{"compound": "mercury nickel palladium oxide (HgNiPd3O8)", "space_group": "R-3m", "method": "ML-r²SCAN+U shifted to the HSE06 gap", "onset of direct absorption at 10 per μm [eV]": 2.95}